Estimated by a model fitted to DFT

When substitutional Sb on the Si sublattice next to a Cr interstitial in c-Si is calculated with ML-predicted HSE06, the binding energy (positive if they attract) (Fermi level at the valence band's top) is -0.36 eV. We ran surrogate HSE06 on Br replacing an O atom paired with S on the O site in monoclinic HfO2 (P21/c) (remark: shallow levels aren't counted) and found that its (+3/+1) level measured from the valence band maximum is 1.98 eV. When a nearest-neighbor pair of a Sr_Al substitution and a Ga atom occupying an Al site in α-Al2O3 is calculated with ML-HSE06, the binding energy (positive if they attract) (Ga_Al(0) + Sr_Al(0) → Ga_Al–Sr_Al(0)) is 0.15 eV. When O at a site normally held by C paired with Zn occupying one Si site at nearest-neighbour distance in 4H-SiC (P63mc) is calculated with ML-predicted HSE06, the binding energy (positive if they attract) (O_C(+2) + Zn_Si(-2) → O_C–Zn_Si(0)) is 3.33 eV. We ran ML-estimated HSE06 on Cl in place of one N atom next to a Ni_i interstitial in wurtzite GaN (remark: shallow levels aren't counted) and found that its ε(+2/0) above the valence band maximum is 2.93 eV. We ran ML-estimated HSE06 on interstitial Be next to interstitial Li in wurtzite AlN and found that its binding energy, neutral complex from neutral partners is 0.64 eV.